# Values estimated by a neural network (not first-principles results)

[ML-HSE] Mn3Y2Sb4S12 (space group P-1): estimated band gap = 1.82 eV